Estimated by a model fitted to DFT

ML-predicted r2SCAN predicts that Sc in interstitial configuration [+3] in SnO [P4/nmm] (tetragonal) has a migration barrier of 0.98 eV.

estimated r2SCAN gives Al_int in the +1 charge state in GeO2 (rutile) an activation energy for migration of 1.26 eV.

ML-predicted HSE06 gives the +2 state of Sr substituting Ga and migrating via a Ga vacancy in GaSb (zinc-blende) a long-range migration barrier of 2 eV.

estimated r2SCAN predicts that Si-site Ni with an adjacent Si vacancy in C54 TiSi2 has a migration barrier of 1.15 eV.